ML-RPBE gives monoclinic Al2Te5(001) (space group C2/c, #15) a RPBE-calculated fluorine adsorption energy ΔE_F* of 0.33 eV.
ML-r2SCAN predicts that the (111) surface of Nb3Pt3Ge (space group Fd-3m) has a r²SCAN adsorption energy of H of -0.82 eV.
ML-RPBE predicts that tetragonal ordered Mg2.5Zn0.5Sb(001) (space group I4/mcm, #140) has a ΔE_ads(CO) at the RPBE level of -0.36 eV.
ML-r2SCAN gives orthorhombic SrLaPt10(100) (space group Pmmm, #47) a r²SCAN adsorption energy of N of -0.09 eV.
ML-r2SCAN gives monoclinic In2SiO5(010) (space group P21/c, #14) a r²SCAN adsorption energy of H of -0.18 eV.
ML-r2SCAN gives tetragonal BaMgPt2Sn(001) (space group I-4m2, #119) a r²SCAN adsorption energy of F of -2.40 eV.
ML-RPBE predicts that monoclinic LiCa4CrO6(30-1) (space group C2/m, #12) has a RPBE-calculated nitrogen adsorption energy ΔE_N* of 1.65 eV.
an ML model of the study of adsorption in HSE06+D4 (starting from r²SCAN+rVV10's structures) predicts that the (130) surface of MgPt2Ge (space group Cmcm) has a Cl adsorption energy (HSE06+D4) of -1.41 eV.
an ML model of the study of adsorption in HSE06 (starting from r²SCAN+rVV10's structures) predicts that the (110) surface of AlSbTe3 (space group Cmc21) has a H adsorption energy (HSE06) of 0.75 eV.
an ML model of the study of adsorption in HSE06 (starting from r²SCAN's structures) gives orthorhombic Ca3Cu2(010) (space group Cmmm, #65) a Cl adsorption energy (HSE06) of -2.89 eV.
ML-r2SCAN predicts that monoclinic Th3Fe2Si6Ru(001) (space group C2/c, #15) has a r²SCAN adsorption energy of H of -0.62 eV.
ML-r2SCAN predicts that orthorhombic Ba2GaSi3(131) (space group Fmmm, #69) has a r²SCAN adsorption energy of H of -0.34 eV.
ML-r2SCAN predicts that orthorhombic CaZn2Nb5(103) (space group Immm, #71) has a r²SCAN adsorption energy of F of -2.60 eV.
ML-r2SCAN predicts that cubic lutetium sesquicarbide(110) (space group I-43d, #220) has a r²SCAN adsorption energy of H of -1.18 eV.
ML-RPBE gives the (10-12) surface of BaMg2P2 (space group P-3m1) a RPBE-calculated hydrogen adsorption energy ΔE_H* of 0.71 eV.
ML-r2SCAN predicts that the (11-20) surface of La4Cu5Ge6 (space group R3m) has an E_ads of OH (r2SCAN) of -1.93 eV.
an ML model of the study of adsorption in HSE06+D4 (starting from r²SCAN's structures) predicts that hexagonal Mg6PtIn2(10-10) (space group P-62m, #189) has a N adsorption energy (HSE06+D4) of -0.29 eV.
ML-BEEF-vdW, on RPBE's structures predicts that the (210) surface of Pd6AlTe (space group F-43m) has an adsorption energy ΔE_C calculated with the BEEF-vdW functional of 2.80 eV.
an ML model of the study of adsorption in HSE06 (starting from r²SCAN's structures) gives tetragonal Ti3Ni5(100) (space group P4/mmm, #123) a ΔE_ads(CO) at the HSE06 level of -2.63 eV.
an ML model of the study of adsorption in HSE06 (starting from r²SCAN+rVV10's structures) gives orthorhombic Y3Sc2Ga5O15(100) (space group Pnma, #62) a ΔE_ads(CO) at the HSE06 level of -0.70 eV.
ML-RPBE predicts that the (010) surface of Ni13P2 (space group Immm) has a RPBE-calculated hydrogen adsorption energy ΔE_H* of -0.58 eV.
ML-r2SCAN predicts that hexagonal Ni6ZnGa5(0001) (space group P-6m2, #187) has a r²SCAN adsorption energy of H of -0.81 eV.
ML-r2SCAN predicts that orthorhombic barium zirconium oxide(001) (space group Pnma, #62) has a r²SCAN adsorption energy of H of 0.82 eV.
an ML model of the study of adsorption in HSE06+D4 (starting from r²SCAN's structures) gives the (01-12) surface of Sc3Hf5Ti8 (space group R-3m) a S adsorption energy (HSE06+D4) of -3.88 eV.
ML-RPBE predicts that hexagonal BaLi5(10-10) (space group P6/mmm, #191) has a RPBE-calculated chlorine adsorption energy ΔE_Cl* of -2.70 eV.
ML-r2SCAN gives orthorhombic BaRhSn2(010) (space group Cmcm, #63) an E_ads of H2O (r2SCAN) of -0.75 eV.
an ML model of the study of adsorption in HSE06 (starting from r²SCAN's structures) predicts that orthorhombic LiMg3Ti8Co12(010) (space group Pbam, #55) has a H adsorption energy (HSE06) of -1.09 eV.
ML-RPBE gives tetragonal Mg30CaZnO32(001) (space group P4/mmm, #123) a RPBE-calculated hydrogen adsorption energy ΔE_H* of 1.33 eV.
an ML model of the study of adsorption in HSE06 (starting from r²SCAN's structures) gives orthorhombic Zn7Pd6(110) (space group Pbam, #55) a H adsorption energy (HSE06) of -0.24 eV.
ML-r2SCAN predicts that orthorhombic SiMnZn2(110) (space group Cmcm, #63) has a r²SCAN adsorption energy of H of -0.14 eV.
an ML model of the study of adsorption in HSE06+D4 (starting from r²SCAN's structures) predicts that hexagonal In2FeC4N(10-10) (space group P-6m2, #187) has a CO adsorption energy (HSE06+D4) of -1.13 eV.
an ML model of the study of adsorption in HSE06 (starting from r²SCAN's structures) gives orthorhombic ScNb3C4(201) (space group Cmmm, #65) a ΔE_ads(CO) at the HSE06 level of -0.94 eV.